Machine-learning estimates, not calculations

Compound  Space group  Case  Theory  Remark  Result
4H-SiC  -  first-neighbour pair formed by Bi substituting for C and a single Ge atom replacing Si  ML-predicted HSE06  shallow levels aren't counted  +1/-1 level, VBM-referenced 2.59 eV
monoclinic HfO2  -  complex of Se on the O site and a Hf vacancy  surrogate HSE06  -  binding energy of the pair in charge state 0 5.86 eV
ZB GaAs  -  interstitial oxygen beside a Te_As substitution  surrogate HSE06  -  binding energy (positive if they attract) (Te_As(+1) + O_i(0) → Te_As–O_i(+1)) 0.05 eV
monoclinic ZrO2  P21/c  Al occupying one Zr site directly beside a single Si atom replacing Zr  ML-HSE06  -  equilibrium binding energy at the host's own trapped hole's level 0.7 eV
zinc-blende ZnSe  F-43m  nearest-neighbour configuration of a single Zn vacancy and As substituting for Se  ML-HSE06  shallow levels aren't counted  transition level for -2/-3 relative to the VBM 1.91 eV
ceria (CeO2)  Fm-3m  Mn_Ce-Ti_Ce pair  ML-predicted HSE06  shallow levels aren't counted  transition level above valence band (+2/+1) 0.81 eV
Ge-I  -  complex of C at an interstitial site and N at an interstitial site at nearest-neighbour separation  surrogate HSE06  -  binding energy of the pair in charge state +1 2.38 eV
bulk 2H-MoS2  -  Ga_S-Nb_Mo complex  surrogate HSE06  shallow levels aren't counted  thermodynamic 0/-1 level above the valence band 0.86 eV